ML estimates for materials that may not exist (not first-principles results):

Calculations on Ac vacancy in SrAc2O4 (R-3) with ML-r²SCAN with HSE06 band edges (remark: further charges may be stable) yield a transition level above valence band (+1/0) of 0.84 eV.
With ML-r²SCAN+rVV10 with HSE06 band edges, we obtain for ML Bi2Te3 contacted by NiTe2 (remark: this method failed a lab check) an electron barrier of -0.44 eV.
With ML-r²SCAN, we obtain for a (101)-oriented surface of gadolinium tin tantalum oxide GdSnTaO6 (P21/c, #14) an ionization energy of 6.71 eV.
With ML-r²SCAN with HSE06's shift, we obtain for a-BaTiBiOx (Ba:Ti:Bi = 61:34:5) (remark: a learned potential made the glass; this method failed a lab check) a predicted Tauc gap of 4.39 eV.
Calculations on the Tb-Ni-Y compound TbNiY (Pnma, #62) with ML-r²SCAN yield a shear modulus of 20.5 GPa.
Calculations on the Mg3Cd/HfO2 interface with ML-r²SCAN (remark: a learned potential made the glass; this method failed a lab check) yield an effective work function of 3.26 eV.
With ML-HSE06 with spin–orbit coupling, we obtain for the Ga0.625In0.375N–Al0.6875In0.3125N heterointerface on a (0001) GaN substrate (remark: this method failed a lab check) a hole barrier from the first layer into the second of 0.40 eV.
Calculations on an orthorhombic Na2PtO2(001)/monoclinic Ba3As14(010) stack with ML-r²SCAN+rVV10 with HSE06 band edges yield a valence offset (film less substrate) of 0.36 eV.
With ML-HSE06, we obtain for ordered K3Sb0.5P0.5 (P-6m2, #187) a predicted band gap of 0.76 eV.
With ML-TASK, we obtain for SrLaInS4 (P21) a predicted band gap of 3.27 eV.
With ML-r²SCAN, we obtain for lanthanum pyrosilicate (C2/m, #12) a bulk modulus of 117 GPa.
Calculations on the Sc-Pt-Zn compound ScPtZn11 (C2/m, #12) with ML-r²SCAN yield a plasma frequency of 5.18 eV.
With ML-r²SCAN, we obtain for amorphous Sb23As10Se67 (remark: a learned potential made the glass) a static dielectric constant of 20.1.
With ML-r²SCAN+rVV10, we obtain for a (110)-oriented surface of magnesium ruthenium telluride MgRu2Te5 (Immm, #71) a surface energy of 0.61 J/m2.
Calculations on Be2Ga4Sn2As7P (P1) with ML-DD-r²SCANH with spin-orbit coupling yield a predicted band gap of 1.44 eV.
With ML-r²SCAN, we obtain for amorphous SiO2/HfO2 with an oxide layer of Th, at 3.6×10¹⁴ cations/cm² (remark: a learned potential made the glass; this method failed a lab check; the HfO2 is largely crystalline) a threshold shift of -0.413 V.
With ML-HSE06, we obtain for a-Si–As–Se (26 at.% Si, 20 at.% As and 54 at.% Se) (remark: a learned potential made the glass) a predicted gap without tail states of 2.62 eV.
Calculations on a-Ge–Si–Te–S (11 at.% Ge, 11 at.% Si, 57 at.% Te and 21 at.% S) with ML-r²SCAN with HSE06's shift (remark: a learned potential made the glass; this method failed a lab check) yield a predicted Tauc gap of 0.74 eV.
Calculations on the B_i defect in Cu2ZnSiTe4 (Pc, #7) with an ML model of the study of a defect (r²SCAN, against HSE06's band edges) (remark: further charges may be stable) yield a defect's formation energy in mid-gap, under the growth that favours it of 3.11 eV.
Calculations on Sc4CoGe4Pd (R3m, #160) with ML-PBEsol yield a phonon-limited resistivity at 300 K of 68 μΩ cm.
Calculations on a (10-11)-oriented surface of FeAs3O9 (P63/mcm, #193) (from the bulk band edges) with ML-HSE06 yield an ionization energy of 9.19 eV.
Calculations on the titanium aluminum nickel phosphide Ti2AlNi7P4 (R3m, #160) with ML-r²SCAN yield a bulk modulus of 192 GPa.
Calculations on C11H17N5O5 (C2, #5) with ML-r²SCAN+rVV10 yield a hole mass of 8.6 m_e.
Calculations on a (114)-oriented surface of calcium iron copper phosphide Ca2Fe2Cu2P3 (I-4m2, #119) with ML-r²SCAN yield an adsorption energy of H by r2SCAN of -0.67 eV.
With ML-r²SCAN+U, we obtain for the nickel vanadium oxide Ni4V9O27 (P1, #1) (remark: without LO-TO splitting) a highest zone-center phonon frequency of 993 cm-1.
With ML-r²SCAN with HSE06 band edges, we obtain for the Sb_O defect in BaAg2MgV2O8 (P-3, #147) (remark: further charges may be stable) a transition level above valence band (+1/0) of 2.29 eV.
With ML-r²SCAN, we obtain for Ta2Si4O13 (P321, #150) a formation energy of -3.01 eV/atom.
With ML-r²SCAN+rVV10 with HSE06 band edges, we obtain for a monoclinic La2Si2O7(011)/orthorhombic Sr3P4(010) stack a valence offset (film less substrate) of -3.34 eV.
Calculations on the palladium indium tantalum oxide PdInTaO6 (P42nm, #102) with ML-r²SCAN yield a formation energy of -1.86 eV/atom.
With ML-r²SCAN, we obtain for BiMgTaO6 (P42nm) a predicted band gap of 1.44 eV.
With ML-DD-RSH-CAM, we obtain for interstitial Al in ScAlO3 (R32) (remark: further charges may be stable) a transition level above valence band (+1/0) of 7.24 eV.
Calculations on a (10-10)-oriented surface of GaAsSe (P3m1, #156) with ML-r²SCAN yield a surface energy of 0.53 J/m2.